Machine-learning estimates, not calculations

## YOF [R-3m], interstitially diffusing Ru in charge state +1, rhombohedral
estimated HSE06 results
kinetic barrier to long-range diffusion: 2.18 eV

## diamond, diffusing W interstitials carrying total charge +1
surrogate HSE06 results
energy barrier for diffusion (excluding formation): 2.98 eV

## rutile SnO2, Fe_int with charge +3
ML-predicted HSE06 results
migration enthalpy: 0.61 eV

## Cu2O [Pn-3m], interstitial N in the 0 charge state, cuprite
ML-predicted r2SCAN results
rate-limiting migration barrier: 0.92 eV

## zircon, ZrSiO4, I on O moving with a neighbouring V_O with charge +1
surrogate HSE06 results
diffusion barrier: 4.29 eV

## Cu [Fm-3m], sodium hopping via vacancies, fcc, on Cu's site, paired with a vacancy of Cu
surrogate r2SCAN results
rate-limiting migration barrier: 1.02 eV

## orthorhombic YF3, interstitial Ta, q = +5
ML-estimated HSE06 results
migration barrier: 2.6 eV

## Rh [Fm-3m], vacancy-mediated Ag_Rh (V_Rh partner), fcc
surrogate r2SCAN results
hopping barrier for long-range diffusion: 1.86 eV

## GaN [P63mc], migration of interstitial titanium, wurtzite, charge 0
ML-estimated r2SCAN results
migration barrier: 1.92 eV

## ZnS [F-43m], interstitial Ge diffusion, zinc-blende, charge +1
surrogate r2SCAN results
migration barrier: 0.74 eV

## LaAlO3 [R-3c], interstitially diffusing Ba, q = +2, rhombohedral
estimated r2SCAN results
hopping barrier for long-range diffusion: 1.7 eV

## GaAs [F-43m], Co interstitial, q = +3, zinc-blende
ML-estimated HSE06 results
migration enthalpy: 1.03 eV

## monoclinic ZrO2, interstitially diffusing S in charge state 0
estimated r2SCAN results
energy barrier for diffusion (excluding formation): 1.66 eV

## 4H-SiC, Ta atom at an interstitial site carrying total charge +5
ML-estimated HSE06 results
energy barrier for diffusion (excluding formation): 2.3 eV

## GaSb [F-43m], +1 state of Hf_i, zinc-blende
ML-predicted HSE06 results
energy barrier for diffusion (excluding formation): 1.67 eV

## HfO2, Be_Hf–V_Hf complex [-6], polar orthorhombic
estimated r2SCAN results
migration barrier: 1.83 eV

## In2O3 [Ia-3], +4 state of interstitial C atoms, bixbyite
surrogate r2SCAN results
energy barrier for diffusion (excluding formation): 1.76 eV

## AlAs [F-43m], +1 state of the interstitial P atom, zinc-blende
ML-predicted r2SCAN results
activation energy for migration: 0.78 eV

## β-Ga2O3, W interstitial carrying total charge +4
ML-predicted r2SCAN results
activation energy for migration: 1.45 eV

## La2O3, As(i)^+1, hexagonal
ML-HSE06 results
activation energy for migration: 1.05 eV

## orthorhombic Si2N2O, Sn interstitial in the 0 charge state
surrogate HSE06 results
diffusion barrier: 0.9 eV

## quartz-type GeO2, interstitially diffusing W carrying total charge 0
ML-predicted r2SCAN results
hopping barrier for long-range diffusion: 1.65 eV

## TaN [P-6m2], vacancy-mediated Si_N (V_N partner), WC-type
ML-r2SCAN results
migration energy: 5.35 eV

## Al2O3 [R-3c], I on O moving with a neighbouring V_O in the +1 charge state, corundum
surrogate r2SCAN results
hopping barrier for long-range diffusion: 4.88 eV

## zinc-blende CdTe, Si_Te + V_Te complex, q = 0
surrogate HSE06 results
migration energy: 1.36 eV

## TiO2 [P42/mnm], interstitial hydrogen diffusion, rutile, charge -1
ML-estimated r2SCAN results
migration enthalpy: 0.72 eV

## germanium, Mn substituting Ge and migrating via a Ge vacancy with charge +1
ML-r2SCAN results
energy barrier for diffusion (excluding formation): 0.99 eV

## MgO, vacancy-assisted P on O sites (with V_O) with charge +1, rock-salt
ML-estimated HSE06 results
migration barrier: 3.01 eV

## InP [F-43m], interstitially diffusing Ge carrying total charge 0, zinc-blende
ML-HSE06 results
long-range migration barrier: 0.85 eV

## bixbyite Y2O3, N interstitial, q = +1
surrogate r2SCAN results
energy barrier for diffusion (excluding formation): 1.8 eV

## AlN [P63mc], -2 state of Ni(Al) diffusing via V(Al), wurtzite
ML-HSE06 results
diffusion barrier: 2.52 eV

## garnet Y3Al5O12, interstitial vanadium diffusion, +1 charge state
surrogate r²SCAN results
migration barrier: 1.04 eV